Estimates for ideal, clean interfaces

With ML-r²SCAN+rVV10, we obtain for a VB₂(10-12)/Cs(110) stack an ideal work of separation of 1.1 J/m².

Calculations on a ZrGe(010)/Mg(0001) stack with ML-r²SCAN+rVV10 yield an ideal work of separation of 1.69 J/m².